Estimates for ideal, clean interfaces

Crystal  Method  Remark  Interfacial work of separation [J/m^2]
quartz-structured SiO2(0001) covered by Al(111)  ML-r²SCAN+rVV10  this method failed a lab check: a work of adhesion's change between two substrates  0.25
orthorhombic ZnSiN2(100) on an orthorhombic BiVO4(001) substrate  ML-r²SCAN+rVV10  -  2.2
MgCu2-type YNi2(100) on a tetragonal AlGaAs2(001) [zincblende (100)] substrate  ML-r²SCAN+rVV10  this method failed a lab check: work of separation  2.43
body-centered cubic Ta(100) on a cubic LaSb(100) substrate  ML-r²SCAN+rVV10  -  2.49
P63mc CdSe(11-20) on I41/a CaWO4(112)  ML-r²SCAN+rVV10  -  0.6
cubic KCl(100) on a tetragonal Cu2ZnSiTe4(001) substrate  ML-r²SCAN+rVV10  -  0.33
P63/mmc Ti2GaN(0001) on P4/nmm BiOI(001)  ML-r²SCAN+rVV10  this method failed a lab check: work of separation  1.02
CaSnO3(001) covered by Sn(100)  ML-r²SCAN+rVV10  this method failed a lab check: a work of adhesion's change between two substrates  1.01
B-terminated MoB2(0001) covered by Fe(110)  ML-r²SCAN+rVV10  this method has passed no lab check, and failed one on pairs that react  4.75
pyrochlore Bi2Ru2O7(110) on a TiO2(101) (I41/amd) substrate  ML-r²SCAN+rVV10  this method failed a lab check: work of separation  1.3
MoB2(10−14) covered by La(111)  ML-r²SCAN+rVV10  this method has passed no lab check, and failed one on pairs that react  3.19
Tl(0001) on V2C(111) (ζ-Fe2N structure)  ML-r²SCAN+rVV10  this method has passed no lab check, and failed one on pairs that react  1.87
P4/mmm NbRu(111) on P4mm PbTiO3(100)  ML-r²SCAN+rVV10  this method failed a lab check: work of separation  2.88
orthorhombic V3B4(110) on a cubic Pd13Te3(100) substrate  ML-r²SCAN+rVV10  -  3.65
tetragonal NbAs(001) on a cubic Co2MnGa(100) substrate  ML-r²SCAN+rVV10  -  4.49
cubic CoSi2(111) on a cubic ZrRu(100) substrate  ML-r²SCAN+rVV10  -  4.75